Task: estimate the ML-DFT (r2SCAN) result for Tb<sub>6</sub>Ta<sub>2</sub>C<sub>7</sub>(1 3 1) (C2/m).
Answer: E<sub>surf</sub> 1.25 J/m^2